These calculated values have been blurred a little, so none is exact.

For the H-H pair (H<sub>i</sub>–H<sub>i</sub>) in rhombohedral lanthanum aluminum oxide (R-3c) (remark: at or just beyond a band edge in HSE06), the approximate r²SCAN (0/−2) thermodynamic transition level above the valence band edge is about 4.98 eV.
[approximate r²SCAN] The (0/−1) thermodynamic transition level above the valence band edge for C on O's site next to La on Al's site in alpha-Al2O3 (R-3c) is about 3.60 eV.
For the (−1/−2) thermodynamic transition level above the valence band edge for a vacancy on the B sublattice (V<sub>B</sub>) in boron nitride (F-43m), the approximate PBE0 value is 3.22 eV.
Next is a vacancy of In next to a vacancy of O in InGaZnO4 (P2/m, an ordered alloy) (remark: the host may rearrange around v_In–v_O(+2); a lower state of v_In–v_O(+2) may be missing), where approximate r²SCAN puts the (+2/0) thermodynamic transition level above the valence band edge at about -0.61 eV.
